Estimates from a network trained on simulations (not first-principles results):

Q: What does ML-DFT-HSE06 give for a Se vacancy in monoclinic LaGeTeSe (P21/c, No. 14) (remark: further charges may be stable)?
A: The donor level (0/1+) above E_v is 0.47 eV.

Q: What does ML-DD-RSH-CAM give for a Sn interstitial in orthorhombic Ca2Sn (Pnma, No. 62) (remark: further charges may be stable)?
A: The donor level (0/1+) above E_v is 0.07 eV.

Task: estimate the ML-r2SCAN with HSE06 band edges result for Si incorporated on the Al sublattice in monoclinic La4Al2O9 (P21/c, No. 14) (remark: further charges may be stable).
Answer: donor level (0/1+) above E_v 5.19 eV

Q: What does ML-DFT-r2SCAN give for Ge incorporated on the Zr sublattice in monoclinic ZrO2 (P21/c, No. 14) (remark: further charges may be stable)?
A: The donor level (0/1+) above E_v is 0.60 eV.

Q: What does ML-r2SCAN with HSE06 band edges give for Ba incorporated on the Rb sublattice in trigonal RbNb3O6(SeO3)2 (P-3m1, No. 164) (remark: further charges may be stable)?
A: The donor level (0/1+) above E_v is 3.58 eV.

Task: estimate the ML-DFT-HSE06 result for Dy on Ru's site in Ru3Al2Si3 (P-1) (remark: further charges may be stable; 4f levels left out).
Answer: donor level (0/1+) above E_v 0.18 eV

Task: estimate the ML-DFT-HSE06 result for Sn incorporated on the Sb sublattice in orthorhombic Mg2InSbN4 (Pmn21, No. 31) (remark: further charges may be stable).
Answer: donor level (0/1+) above E_v 0.12 eV

Task: estimate the ML-DFT-HSE06 result for Au incorporated on the O sublattice in 1:2 ordered perovskite Ba3MgNb2O9 (remark: further charges may be stable).
Answer: donor level (0/1+) above E_v 2.74 eV